Surrogate-model predictions

A complex of substitutional Sc on the Zr site and substitutional W on the Zr site in monoclinic ZrO2 was studied in ML-estimated hybrid DFT (HSE06), where its pairing energy (Sc_Zr⁻ + W_Zr²⁺ → (Sc_Zr–W_Zr)⁺, positive means attraction) equals 0.55 eV. Within estimated hybrid DFT (HSE06), a complex of substitutional Au on the C site and substitutional B on the C site in 4H-SiC (space group P63mc, hexagonal) (remark: shallow levels aren't counted) is found to have a (0/-) level relative to the valence band maximum of 1.46 eV. Si-vacancy-assisted migration of Si-site La in Si (triply positive) was studied in ML-hybrid DFT (HSE06), where its migration barrier equals 2.52 eV. A complex of substitutional Ti on the Hf site and substitutional W on the Hf site in monoclinic HfO2 (space group P21/c, monoclinic) was studied in surrogate hybrid DFT (HSE06), where its pairing energy (Ti_Hf⁰ + W_Hf⁺ → (Ti_Hf–W_Hf)⁺, positive means attraction) equals 0.1 eV.